According to ML-r2SCAN+rVV10, the NiS<sub>2</sub> bilayer (remark: this method failed a lab check) has a work of separation W<sub>sep</sub> of 0.45 J/m².